Surrogate-model predictions

ML-estimated hybrid DFT (HSE06) gives Li on Hf's site next to Si on Hf's site in monoclinic HfO2 (space group P21/c) a pairing energy for (Li(Hf)–Si(Hf))[-1] from Li(Hf)[-1] + Si(Hf)[0] (> 0 is attractive) of 1.26 eV.